Machine-learning estimates (not calculations).

ML-DFT (r2SCAN) predicts that crystalline AuPt on an a-ZrO2 substrate (remark: a learned potential made the glass; this method failed a lab check) has an eWF of 5.2 eV.